compound  symmetry  case  theory  remark  ionization energy [eV]
Mg2SbN3(010) slab  Cmc21, orthorhombic  from the bulk band edges  ML-r2SCAN  -  5.42
MgWO4 (magnesium tungstate)  P2/c, monoclinic  (010) slab, from the bulk band edges  ML-r2SCAN  -  7.25
olivine-type sodium lutetium germanate(100) slab  -  from the bulk band edges  ML-r2SCAN+U  -  5.12
TiScO3I(010) slab  C2/m, monoclinic  from the bulk band edges  ML-HSE06  -  6.60
Rh2Ba3TeO9(10-10) slab  P63/mmc, hexagonal  from the bulk band edges  ML-r2SCAN+U  -  3.96
Li4As2O7  P-1  (100) surface, from the bulk band edges  ML-r2SCAN+U  -  7.14
FeK2SiSe4(102) slab  I-42m, tetragonal  from the bulk band edges  ML-r2SCAN  -  4.37
PdBa2OF6(010) slab  Cc, monoclinic  from the bulk band edges  ML-HSE06  -  8.14
As2Te2S(210) slab  Pnma, orthorhombic  from the bulk band edges  ML-HSE06  -  5.11
PbNbF6  P-1  (011) surface, from the bulk band edges  ML-HSE06  -  5.72
Pr3SbSe3(310) slab  I4132, cubic  from the bulk band edges  ML-r2SCAN+rVV10  4f levels left out  4.50
Zr2CN4(10-12) slab  P-3m1, trigonal  from the bulk band edges  ML-HSE06  -  5.84